These calculated values have been blurred a little, so none is exact.

What does approximate r²SCAN give for the impurity segregation energy (interface minus bulk In0.5Ga0.5As) of B incorporated on Ga or In sites at the In0.5Ga0.5As/InP(001) heterojunction interface (0.72·10¹⁴ at./cm²)? -0.27 eV.
Turning to the Ge_Si-Ge_Si associate in alpha-quartz silica (P3_221, trigonal), the approximate HSE06 binding energy (neutral pair from neutral constituents, energy released on pairing) amounts to -0.64 eV.
Approximate r²SCAN+rVV10 rigid work of separation for monolayer PtSe2 on ZrN(100): 1.57 J/m2.
Applied to Be_i diffusion in monoclinic zirconia (P2_1/c, monoclinic, q = +2), approximate r²SCAN gives the migration barrier height along [0 0 1] as 0.39 eV.
For the Hf_Ga-V_O associate in monoclinic gallium oxide, the metastable E(2+/1+) - E_VBM expected from approximate HSE06 is 2.19 eV.
Going by approximate r²SCAN, the partitioning energy (bulk GaAs minus bulk Ge) for interstitial lithium at the interface of GaAs grown on (001)-oriented germanium (1.55·10¹⁴ at./cm²) should be about 0.17 eV.
The approximate HSE06 + SOC number for the conduction band offset (AlAs0.5625P0.4375 relative to In0.125Al0.875As) of In0.125Al0.875As/AlAs0.5625P0.4375 on GaAs(001) is -0.39 eV.
